crystal  space group  functional  result
monoclinic Te₂YRhAl₃Ga₂  #12  ML-r2SCAN  formation energy -0.7 eV per atom
KNaSiO3  Pna21  ML-r2SCAN  ε_s 6.5